README: all listed values are machine-learned estimates of what the stated method would give and should not be cited as calculations or measurements. Some random noise has been added.

Note on the complex formed when the Zr interstitial joins the As4V cluster in Si (remark: all defects neutral): interstitial-to-cluster binding energy with surrogate HSE06 hybrid DFT is 1.1 eV.
The predicted association energy for neutral defects (positive means attraction) for Re on the Si site paired with Pd at an interstitial site in zinc-blende SiGe (an ordered alloy), using surrogate HSE06 hybrid DFT, is about 1.3 eV.
Estimated stepwise interstitial binding energy for a vacancy whose nearest neighbours include one C in diamond cubic Si with interstitial F attached (remark: all defects neutral) (surrogate HSE06 hybrid DFT): 3.05 eV.
Our surrogate HSE06 hybrid DFT estimate of the binding energy for neutral defects (energy cost of separating the pair) for Zn on Ti's site next to interstitial Zr in tetragonal SrTiO3 (I4/mcm) is about 4.74 eV.
Our surrogate r²SCAN+rVV10 estimate of the relaxed work of separation (cost per unit area of detaching the film, with the impurity on the more favourable face) for the Sn(100)/Pd2Si(10-11) (Fe2P structure) interface after the addition of 11.0 atoms/nm² of C (remark: this method has passed no lab check, and failed one on pairs that react) is 1.02 J m⁻².
Note that the surrogate r2SCAN meta-GGA minimum segregation energy (interface minus semiconductor interior, at the most favourable site) for the Cu_i defect at the interface of SiGe(001) with an overlayer of ZrGe2 (remark: an idealized interface) is -1.23 eV.
Next is one vanadium atom in an interstitial position where a-TiO2 meets Si(001) (remark: an idealized interface; a learned potential made the glass), where surrogate r2SCAN meta-GGA puts the dopant segregation energy at -0.8 eV.
The segregation energy (final minus initial energy as the dopant leaves the semiconductor interior for the best interface site) for a substitutional Be atom at the buried interface of Ni3Ge (Cu3Au type)-covered Si(001) (remark: an idealized interface), according to surrogate r2SCAN meta-GGA, is about -2.25 eV.
Based on surrogate HSE06 hybrid DFT, the binding energy (positive if they attract) (between neutral defects) for a chlorine–carbon defect pair (Cl(i)–C(Al)) in zinc-blende aluminum arsenide (F-43m, No. 216) is estimated at about 1.9 eV.
Next is Bi on Si's site next to interstitial Cu in diamond cubic Si (Fd-3m), where surrogate HSE06 hybrid DFT puts the Eb (energy released on pairing) for neutral pair from neutral constituents at 0.0 eV.
Turning to substitutional Be on the Si site at the junction of YAs and SiGe(001) (remark: an idealized interface), the surrogate r2SCAN meta-GGA segregation energy (final minus initial energy as the dopant leaves the semiconductor interior for the best interface site) amounts to about -2.4 eV.
Evaluating the segregation energy (dopant energy at the best interface site minus that inside the semiconductor) for interstitial Nb at the plane of contact between Cu and Si(001) (remark: an idealized interface) with surrogate r2SCAN meta-GGA gives about -1.24 eV.
We consider the S_Ge–H_i complex in zinc-blende SiGe (F-43m, cubic, ordered alloy), for which the surrogate HSE06 hybrid DFT association energy (energy released on pairing) for neutral defects is 1.8 eV.
System: the Na interstitial held at a cluster of four B substituted next to a vacancy in Si (silicon); functional: surrogate HSE06 hybrid DFT; interstitial detachment energy (cost of moving the added interstitial far from the cluster, all species neutral): 3.3 eV.
For S on the Si sublattice at the buried interface of a-Si0.7Ge0.3O2-covered Si(001) (remark: an idealized interface; a learned potential made the glass), surrogate r2SCAN meta-GGA gives the best-site segregation energy as about -2.7 eV.
Within surrogate r²SCAN+rVV10, the relaxed film-substrate work of separation for the Hf(0001)/Hf-terminated HfB2(0001) (aluminium diboride structure) boundary decorated with 1.0e15 Al atoms per square centimetre (remark: this method has passed no lab check, and failed one on pairs that react) comes to 3.7 J m⁻².
Method: surrogate r²SCAN+rVV10; property: relaxed work of separation (impurity left on the energetically preferred surface); structure: the Cr(110)/TiB(101) (FeB structure) junction incorporating 2.9 atoms of S per square nanometre (remark: this method has passed no lab check, and failed one on pairs that react); value: 2.03 J m⁻².
